Estimates for ideal, clean interfaces

- I4/mcm W5Si3(100) on I41/amd YVO4(110): ML-r2SCAN+rVV10 (remark: this method failed a lab check: work of separation) work of separation (WoS) 1.24 J/m^2